Neither calculated nor measured, every value below is a machine-learned model's estimate of what the named method would find. Some random noise has been added.

The entry for silicon with substitutional vanadium sitting right next to a single Mn interstitial records the ML-estimated HSE06 defect-pair binding energy (all species neutral, positive for attraction) as 1.59 eV.
For the Re_Ge substitutional defect paired with As at a site normally held by Si at nearest-neighbour distance in SiGe, ordered as zinc blende (the real alloy is random), the neutral-state binding energy at the ML-estimated HSE06 level of theory is 1.4 eV.
In this work, the neutral binding energy (referenced to the two isolated neutral defects, positive if pairing is favoured) for the In_Si substitutional defect directly beside N occupying one Si site in SiGe, ordered as zinc blende (the real alloy is random) at the ML-estimated HSE06 level is about 1.0 eV.
The pair stabilization energy (energy saved by combining two neutral defects into a neutral complex) that ML-estimated HSE06 assigns to a single H interstitial directly beside substitutional Ag on the Si site in SiGe is 1.6 eV.
